* bilayer TaNi2TeSe: ML-r2SCAN+rVV10 (remark: this method failed a lab check) separation energy per unit area 0.366 J/m2
* bilayer of Th(SiH)2: ML-r2SCAN+rVV10 (remark: this method failed a lab check) separation energy per unit area 0.381 J/m2
* bilayer of BiBr3: ML-r2SCAN+rVV10 (remark: this method failed a lab check) separation energy per unit area 0.179 J/m2
* bilayer of CoNiSe4: ML-r2SCAN+rVV10 (remark: this method failed a lab check) separation energy per unit area 0.686 J/m2
* bilayer TaCoS4: ML-r2SCAN+rVV10 (remark: this method failed a lab check) separation energy per unit area 0.335 J/m2
* bilayer ThS2: ML-r2SCAN+rVV10 (remark: this method failed a lab check) separation energy per unit area 0.353 J/m2
* bilayer TaTe2I2: ML-r2SCAN+rVV10 (remark: this method failed a lab check) separation energy per unit area 0.243 J/m2
* bilayer of SnTe2: ML-r2SCAN+rVV10 (remark: this method failed a lab check) separation energy per unit area 0.323 J/m2
* bilayer of MnSb2F12: ML-r2SCAN+rVV10 (remark: this method failed a lab check) separation energy per unit area 0.279 J/m2
* bilayer of TaIr2Te2: ML-r2SCAN+rVV10 (remark: this method failed a lab check) separation energy per unit area 0.396 J/m2
* bilayer of V2CS2: ML-r2SCAN+rVV10 (remark: this method failed a lab check) separation energy per unit area 0.401 J/m2
* bilayer of V3SiTe6: ML-r2SCAN+rVV10 (remark: this method failed a lab check) separation energy per unit area 0.336 J/m2
* bilayer of Li2TeO3: ML-r2SCAN+rVV10 (remark: this method failed a lab check) separation energy per unit area 0.274 J/m2
* bilayer of Hg3AsSe4I: ML-r2SCAN+rVV10 (remark: this method failed a lab check) separation energy per unit area 0.314 J/m2
* bilayer of V3SBr7: ML-r2SCAN+rVV10 (remark: this method failed a lab check) separation energy per unit area 0.224 J/m2
* bilayer GaGeSe: ML-r2SCAN+rVV10 (remark: this method failed a lab check) separation energy per unit area 0.251 J/m2
* bilayer of Zr2PTe2: ML-r2SCAN+rVV10 (remark: this method failed a lab check) separation energy per unit area 0.361 J/m2
* bilayer RhS2: ML-r2SCAN+rVV10 (remark: this method failed a lab check) separation energy per unit area 0.611 J/m2
* bilayer of TiTeSe: ML-r2SCAN+rVV10 (remark: this method failed a lab check) separation energy per unit area 0.331 J/m2
* bilayer of La2TaBr2: ML-r2SCAN+rVV10 (remark: this method failed a lab check) separation energy per unit area 0.272 J/m2
* bilayer of PdCl2: ML-r2SCAN+rVV10 (remark: this method failed a lab check) separation energy per unit area 0.258 J/m2
* bilayer of MnS: ML-r2SCAN+rVV10 (remark: this method failed a lab check) separation energy per unit area 0.381 J/m2
* bilayer FeC2N2Se2: ML-r2SCAN+rVV10 (remark: this method failed a lab check) separation energy per unit area 0.226 J/m2
* bilayer of TaFeSe3: ML-r2SCAN+rVV10 (remark: this method failed a lab check) separation energy per unit area 0.314 J/m2
* bilayer of TaRuSe4: ML-r2SCAN+rVV10 (remark: this method failed a lab check) separation energy per unit area 0.360 J/m2
* bilayer of Ti2AsTe2: ML-r2SCAN+rVV10 (remark: this method failed a lab check) separation energy per unit area 0.371 J/m2
* bilayer of Ta2MoTe2: ML-r2SCAN+rVV10 (remark: this method failed a lab check) separation energy per unit area 0.389 J/m2
* bilayer BaTe3: ML-r2SCAN+rVV10 (remark: this method failed a lab check) separation energy per unit area 0.341 J/m2
* bilayer of CaCl2(H2O)2: ML-r2SCAN+rVV10 (remark: this method failed a lab check) separation energy per unit area 0.410 J/m2
* bilayer of InOBr: ML-r2SCAN+rVV10 (remark: this method failed a lab check) separation energy per unit area 0.214 J/m2
* bilayer of CdCl2: ML-r2SCAN+rVV10 (remark: this method failed a lab check) separation energy per unit area 0.181 J/m2
* bilayer of MnI2: ML-r2SCAN+rVV10 (remark: this method failed a lab check) separation energy per unit area 0.198 J/m2